Properties predicted by machine learning

ML-DFT-r2SCAN run on nickel-tungsten-phosphorus glass (71 at.% Ni, 23 at.% W and 6 at.% P) (remark: a learned potential made the glass) finished: formation energy per atom = 0.0 eV atom⁻¹
ML-r²SCAN+rVV10 run on O5 Pr4 Se1 in P-3m1 finished: heat of formation = -3.5 eV atom⁻¹
ML-r²SCAN+rVV10 with HSE06 band edges run on Cd1 Mg1 S2 in P-4m2, Mn atom occupying a Mg lattice site, in the growth that favours it most (remark: further charges may be stable) finished: formation energy for EF in the middle of the band gap = -0.1 eV
ML-DFT-r2SCAN run on (011)-oriented Al1 Mo1 S4 Zn1 surface in Imm2 finished: E_vac − E_VBM = 5.1 eV
ML-r²SCAN+rVV10 run on (110)-oriented Cu1 Mg5 Pd3 surface in Cmcm finished: specific surface energy = 1.3 J/m²
ML-DFT-r2SCAN run on rhodium aluminide in Pm-3m, neutral vacancy on the Rh sublattice, Rh-rich finished: defect formation energy = 2.2 eV
ML-r²SCAN, quasi-harmonic to first order run on Cu6 Pr2 Sc1 Sn1 Zn10 in P4/m finished: mean linear thermal expansion coefficient at 300 K from r2SCAN = 17 ×10⁻⁶ K⁻¹
ML-r²SCAN+rVV10 run on Al1 S1 Zr3 in Cmcm finished: heat of formation = -1.0 eV atom⁻¹
ML-r²SCAN+rVV10 run on Ca14Sc4In2Pb7O37 in Pbam finished: estimated electronic band gap = 1.9 eV
ML-DFT-r2SCAN run on Ba4 Cr2 In3 Mo1 Si1 in P4mm finished: plasma frequency ωp = 2.2 eV
ML-DFT-r2SCAN run on In2 Mg1 Pt2 in Pmmn finished: elastic shear modulus = 33 GPa
ML-r²SCAN+rVV10 run on Bi2 O5 Po1 in C2/c finished: estimated electronic band gap = 2.3 eV
ML-r²SCAN+rVV10 run on F1 H6 Mo1 O4 Ti1 in Imma finished: estimated electronic band gap = 0.7 eV
ML-r²SCAN with HSE06 band edges run on Er₂Pt on a Si(001) substrate, with Ge segregated at the interface (remark: this method failed a lab check; 4f levels left out) finished: n-type Schottky barrier = 0.2 eV
ML-DFT-r2SCAN run on Al1 Ca2 Ir2 in Immm, neutral vacancy on the Al sublattice, Al-rich finished: defect formation energy = 3.1 eV
ML-r²SCAN+rVV10 with HSE06 band edges run on film of YNiSb(110) on BP(110) finished: VBO (film − the substrate) = 0.5 eV